Values estimated by a neural network (not first-principles results)

We ran ML-r²SCAN on a neutral O vacancy defect in triclinic Sn9Be6Ca6Ba3Rb8O37 in P-1, #2 (O-rich conditions) and found that its ΔEf is 3.79 eV.

When orthorhombic Bi2LiRbO4 in Cmcm, #63 is calculated with ML-HSE06, the predicted bandgap energy is 2.96 eV.